A machine-learned model estimated all of the following values to approximate the stated functional; they are not calculations or measurements. Some random noise has been added.

For the Ti_i defect at the boundary between Ge(001) and a film of TaRu (relaxed from COD 1523017) (remark: an idealized interface), the interface segregation energy (referenced to the dopant inside the semiconductor, negative if the best interface site attracts it) expected from ML-predicted r2SCAN is about -2.62 eV.
Within the ML-predicted r2SCAN approximation, the relaxed work of separation (impurity left on the energetically preferred surface) for the Rh(111)/PtCoO₂(011̄2) stack with 11.6 F atoms per square nanometre between the layers (remark: not checked against measurements) takes the value 0.7 J m⁻².
The ML-predicted r2SCAN value of the relaxed work of separation (cost per unit area of detaching the film, with the impurity on the more favourable face) for the NiAl(110)/Ni₂Si(210) junction incorporating 2.4e14 Cl atoms per square centimetre (remark: not checked against measurements) is 0.82 J m⁻².
For F on O's site next to interstitial Nb in ZrSiO4 (I41/amd), ML-predicted HSE06 gives the complex binding energy for neutral defects (> 0 is attractive) as -0.5 eV.
We consider a defect pair of substitutional nitrogen and a vanadium interstitial in α-Ge, for which the ML-predicted HSE06 pairing energy (energy cost of separating the pair) for neutral pair from neutral constituents is about 3.4 eV.
With the ML-predicted r2SCAN functional, the dopant segregation energy (positive if the dopant prefers the semiconductor interior to every interface site) for the S_Ge substitutional defect at the interface of YPb₃ on Ge(001) (remark: an idealized interface) works out to about -3.0 eV.
ML-predicted HSE06 predicts the binding energy (positive if they attract) (between neutral defects) for a defect pair of a N interstitial and a Li substitutional on Zr in zircon (ZrSiO4) to be 3.89 eV.
[ML-predicted r2SCAN] The interfacial segregation energy for the Zn/Si(111) heterointerface hosting an interstitial C atom (remark: an idealized interface) is about -1.0 eV.
